Surrogate-model predictions for materials that may not exist.

compound & symmetry & method & elastic modulus [GPa] \\
\hline
ScTi2MoN2 & Amm2 & ML-r²SCAN & 315 \\